Estimates for ideal, clean interfaces

AgMg(110) deposited on Ti-terminated pentatitanium trisilicide (10−11) by ML-r2SCAN+rVV10 (remark: this method has passed no lab check, and failed one on pairs that react) => W_sep 2.3 J/m^2
orthorhombic HfGeTe4(010) on top of hexagonal gallium(II) sulfide (0001) by ML-r2SCAN+rVV10 => W_sep 0.1 J/m^2
orthorhombic platinum digermanide (110) on top of half-Heusler niobium iron antimonide (110) by ML-r2SCAN+rVV10 (remark: this method failed a lab check: work of separation) => W_sep 2.5 J/m^2
Fm-3m BaO(100) on R-3m Ca2AsI(10-14) by ML-r2SCAN+rVV10 => W_sep 0.6 J/m^2
hexagonal Ta4AlC3(0001) on top of hexagonal molybdenum ditelluride (0001) by ML-r2SCAN+rVV10 (remark: this method failed a lab check: work of separation) => W_sep 1.6 J/m^2
hexagonal LaZn5(11-21) on top of rock-salt thulium nitride (100) by ML-r2SCAN+rVV10 (remark: this method failed a lab check: work of separation) => W_sep 1.6 J/m^2
P63/mmc Zr(10-10) on Pmn21 Cu2HgSiSe4(110) by ML-r2SCAN+rVV10 (remark: this method failed a lab check: work of separation) => W_sep 2.6 J/m^2
hexagonal copper scandium oxide (11-20) on top of orthorhombic Pb2OClF(010) by ML-r2SCAN+rVV10 => W_sep 0.6 J/m^2
Fd-3m HfMo2(100) on Fm-3m LaSe(100) by ML-r2SCAN+rVV10 => W_sep 2 J/m^2
Fd-3m Bi2Ir2O7(110) on Pnma LaInO3(100) by ML-r2SCAN+rVV10 (remark: this method failed a lab check: work of separation) => W_sep 1.9 J/m^2
fluorite thorium dioxide (111) on top of rhombohedral thallium bismuth sulfide (0001) by ML-r2SCAN+rVV10 => W_sep 0.3 J/m^2
I4/mmm WSi2(001) on Pnnm PtGe2(101) by ML-r2SCAN+rVV10 => W_sep 2.8 J/m^2
copper(001) deposited on yttrium tantalate (−111) by ML-r2SCAN+rVV10 (remark: this method failed a lab check: a work of adhesion's change between two substrates) => W_sep 0.9 J/m^2
α2-Ti3Al(0001) on top of cubic barium zirconate (100) by ML-r2SCAN+rVV10 (remark: this method failed a lab check: work of separation) => W_sep 1.9 J/m^2
lithium(110) deposited on ruthenium monosilicide (110) by ML-r2SCAN+rVV10 (remark: this method has passed no lab check, and failed one on pairs that react) => W_sep 2.1 J/m^2
I4/mcm CuAl2(101) on R-3m RbLuS2(10-14) by ML-r2SCAN+rVV10 (remark: this method failed a lab check: work of separation) => W_sep 0.7 J/m^2
gold(111) deposited on niobium monoboride (111) by ML-r2SCAN+rVV10 (remark: this method has passed no lab check, and failed one on pairs that react) => W_sep 2.9 J/m^2
rhodium(001) deposited on Ti-terminated titanium silicon carbide (0001) by ML-r2SCAN+rVV10 (remark: this method has passed no lab check, and failed one on pairs that react) => W_sep 6.3 J/m^2
I4/m Nb5Te4(110) on I4/mcm Mo2B(211) by ML-r2SCAN+rVV10 => W_sep 2.1 J/m^2
MoSi2-type TaNi2(001) on top of cubic barium fluoride (110) by ML-r2SCAN+rVV10 (remark: this method failed a lab check: work of separation) => W_sep 0.7 J/m^2
AgMg(110) deposited on tungsten trioxide (010) by ML-r2SCAN+rVV10 (remark: this method failed a lab check: a work of adhesion's change between two substrates) => W_sep 1.3 J/m^2
P63/mmc Ti3Al(0001) on P63/mmc Pm(0001) by ML-r2SCAN+rVV10 => W_sep 2.8 J/m^2
orthorhombic chromium monoboride (021) on top of orthorhombic titanium digermanide (010) by ML-r2SCAN+rVV10 => W_sep 3.4 J/m^2
tetragonal zinc tin phosphide (110) on top of β-PbF2(110) by ML-r2SCAN+rVV10 => W_sep 0.9 J/m^2